ML-r²SCAN+rVV10 gives La26.9Ti13.9O41.5N17.8 glass (remark: a learned potential made the glass) an elastic modulus (E) of 87 GPa.
ML-r²SCAN+rVV10 gives Si24.4Al11.8Y3.1O39.4N21.2 glass (remark: a learned potential made the glass) an elastic modulus (E) of 144 GPa.
ML-r²SCAN+rVV10 gives Ba24.5Si9.9Al8.6O57.1 glass (remark: a learned potential made the glass) an elastic modulus (E) of 52 GPa.
ML-r²SCAN+rVV10 predicts that amorphous Si80Ti20 oxide (remark: a learned potential made the glass) has an elastic modulus (E) of 62 GPa.
ML-r²SCAN+rVV10 gives Zr30La2Si1.7O66.3 glass (remark: a learned potential made the glass) an elastic modulus (E) of 132 GPa.
ML-r²SCAN+rVV10 gives Si25.2Zr8Ca5O42.7N19.2 glass (remark: a learned potential made the glass) an elastic modulus (E) of 111 GPa.
ML-r²SCAN+rVV10 gives amorphous Mg38H24C23N15 at 2.652 g/cm³ (remark: a learned potential made the glass) an elastic modulus (E) of 170 GPa.
ML-r²SCAN+rVV10 gives aluminum-carbon-hydrogen glass (66 at.% Al, 29 at.% C and 5 at.% H, 2.239 g/cc) (remark: a learned potential made the glass) an elastic modulus (E) of 142 GPa.
ML-r²SCAN+rVV10 gives amorphous Ti64Al30La6 oxide (remark: a learned potential made the glass) an elastic modulus (E) of 130 GPa.
ML-r²SCAN+rVV10 gives (Te0.89Ge0.11)O2 glass (remark: a learned potential made the glass) an elastic modulus (E) of 47 GPa.
ML-r²SCAN+rVV10 gives amorphous Ge15Sb18As6Te61 (remark: a learned potential made the glass) an elastic modulus (E) of 21 GPa.
ML-r²SCAN+rVV10 predicts that Y36.7Zn4.1O59.2 glass (remark: a learned potential made the glass) has an elastic modulus (E) of 110 GPa.